Surrogate-model predictions

At the surrogate r2SCAN+rVV10 level, thorium silicate (110) covered by LaPb3(100) (remark: this method failed a lab check: work of separation) shows a work of separation W_sep of 0.95 J m-2. At the surrogate r2SCAN+rVV10 level, R-3m Y2C(0001) on P6/mmm ScB2(0001) shows a work of separation W_sep of 4.59 J m-2. At the surrogate r2SCAN+rVV10 level, tetrapalladium sulfide (100) covered by Nb3Te4(10-10) shows a work of separation W_sep of 2.2 J m-2. According to surrogate r2SCAN+rVV10, thallium chloride (110) covered by beryllium carbide (111) has a work of separation W_sep of 0.48 J m-2. At the surrogate r2SCAN+rVV10 level, Fd-3m NdPt2(110) on P4/mmm CoPt(100) shows a work of separation W_sep of 4.17 J m-2. At the surrogate r2SCAN+rVV10 level, Cu3Au(111) covered by CoPt(101) shows a work of separation W_sep of 3.64 J m-2. According to surrogate r2SCAN+rVV10, platinum dioxide (010) covered by Pd2B(101) (remark: this method failed a lab check: work of separation) has a work of separation W_sep of 2.31 J m-2. According to surrogate r2SCAN+rVV10, silicon diselenide (110) covered by cubic strontium zirconate (100) has a work of separation W_sep of 0.39 J m-2. At the surrogate r2SCAN+rVV10 level, R-3m PtCoO2(01-12) on P6/mmm SrAg5(10-10) shows a work of separation W_sep of 2.08 J m-2. At the surrogate r2SCAN+rVV10 level, R-3m B(11-20) on Pnma Sr3GeO(100) shows a work of separation W_sep of 2.24 J m-2. According to surrogate r2SCAN+rVV10, neodymium oxide (0001) covered by zinc cyanamide (110) has a work of separation W_sep of 1 J m-2. At the surrogate r2SCAN+rVV10 level, Fm-3m CoSi2(110) on I4/mcm W2B(001) shows a work of separation W_sep of 5 J m-2.